# Machine-learning estimates for known or invented materials

We ran ML-r2SCANh on CaZr2O5 (#62) and found that its static dielectric constant is 18.
When CsBeAs (#87) is calculated with ML-r2SCAN and r2SCAN+rVV10, the static dielectric constant is 10.